ML-r²SCAN+rVV10 gives the Pb (111)/rutile-type TiO2 (110) interface (remark: this method failed a lab check) an ideal work of separation (W_sep) of 0.8 J m-2.
ML-r²SCAN+rVV10 with HSE06 band edges predicts that a Ba substitutional on S in Sb2OS2 (antimony oxysulfide) [P-1] (remark: further charges may be stable) has a (0/-1) thermodynamic transition level above the valence band edge of 1.5 eV.
ML-r²SCAN+rVV10 gives non-crystalline Si0.61Al0.26P0.13Ox (remark: a learned potential made the glass) a density of 2.3 g/cm3.
ML-r²SCAN+U predicts that SrMn2O3 [P-3m1] (remark: without LO-TO splitting) has a highest Γ-point phonon frequency of 504 cm^-1.
ML-DFT-r2SCAN gives CaAg2S2 [P-3m1] a static dielectric constant ε0 of 15.
ML-r²SCAN+U gives Bi2CoTiO6 [R3] a ΔHf of -1.9 eV/atom.
ML-DFT-r2SCAN gives OsC5 [Cmmm] an estimated band-gap energy of 0.0 eV.
ML-r²SCAN+rVV10 predicts that non-crystalline Al0.55B0.21Si0.14Ca0.1Ox (remark: a learned potential made the glass) has a density of 2.7 g/cm3.
ML-r²SCAN with HSE06's shift predicts that non-crystalline S0.43Te0.36Sb0.15Ge0.06 (remark: a learned potential made the glass; this method failed a lab check) has an estimated Tauc optical gap of 0.9 eV.
ML-DFT-HSE06 predicts that a Mg substitutional on In in CdIn4As4S [R3m] (remark: further charges may be stable) has a (0/-1) thermodynamic transition level above the valence band edge of 0.0 eV.
ML-DFT-r2SCAN predicts that the (01-12) surface of Sc4IrCu2Ti [R-3m] has a surface energy per unit area of 1.5 J m-2.
ML-HSE06, on the structure from HSEsol gives Cd2GeSnO6 [P21/c] a HSE06 electronic dielectric constant of 4.3.